Machine-learning estimates, not calculations

At the ML-HSE06 level, the +1 state of diffusing I interstitials in In2O3 [Ia-3] (bixbyite) shows an energy barrier for diffusion (excluding formation) of 1.19 eV.
At the ML-estimated r2SCAN level, Lu_Ca–V_Ca pair, q = -1 in CaF2 (fluorite-type) shows a migration enthalpy of 2.91 eV.
According to estimated HSE06, the nearest-neighbour pair of an extra N atom between lattice sites and the Mg-on-Si substitution in alpha-quartz SiO2 (remark: shallow levels aren't counted) has a transition level above valence band (-1/-2) of 5.62 eV.
According to ML-predicted HSE06, interstitial N with the Al-on-Hf substitution as its nearest neighbour in monoclinic HfO2 has a pair binding energy for a Fermi level at the conduction band's bottom of -0.15 eV.
According to ML-r2SCAN, the -2 state of S(i) in GaN [P63mc] (wurtzite) has a kinetic barrier to long-range diffusion of 1.29 eV.
At the ML-estimated HSE06 level, a complex of oxygen replacing a carbon atom and scandium on the carbon site in zinc-blende SiC shows a binding energy for all-neutral constituents of 2.27 eV.
According to ML-r2SCAN, the +1 state of Si-site Co with an adjacent Si vacancy in Si [Fd-3m] (diamond-cubic) has a migration barrier of 1.36 eV.
At the estimated HSE06 level, the P_Al-Mn_i pair in wurtzite AlN [P63mc] shows a binding energy (positive if they attract) (P_Al(+2) + Mn_i(+2) → P_Al–Mn_i(+4)) of -1.63 eV.
According to ML-HSE06, a complex of C substituting for N and a Zn_Si substitution in β-Si3N4 (remark: shallow levels aren't counted) has a -1/-2 level, VBM-referenced of 2.85 eV.
According to ML-estimated HSE06, Zr occupying one Ti site adjacent to Na substituting for Sr in tetragonal SrTiO3 [I4/mcm] has a binding energy for Na_Sr(-1) + Zr_Ti(0) + h⁺ → Na_Sr–Zr_Ti(0) of 0.03 eV.
According to ML-predicted HSE06, the Na_Sn substitutional defect and substitutional Be on the Sn site on neighbouring sites in rutile SnO2 (remark: shallow levels aren't counted) has a transition level above valence band (-1/-2) of 1.63 eV.
According to ML-estimated HSE06, a complex of Ga substituting for Cd and Si on the Te site in zinc-blende CdTe (remark: shallow levels aren't counted) has a thermodynamic charge transition level (+1/-1) from the valence band of 0.41 eV.